Estimates, from a fitted model

Columns: ML-estimated band gap [eV]; ML-estimated formation enthalpy [eV atom⁻¹]
Cs1.98Na0.02P3 is 1.45, -0.58
BaYb3AsSe7 is 1.27, -1.6
Ir0.2Ta1.8N3.03O0.12 is 1.45, -1.0
AlSmS3 is 2.76, -1.9
Cs4BiSbBr12 is 2.34, -1.3
Rb3Na6Ag3Sb4 is 1.16, -0.43
La2V0.9As0.1NiO6 is 0.59, -3.0
Cu0.94Ni0.06PdP2O7 is 2.42, -1.9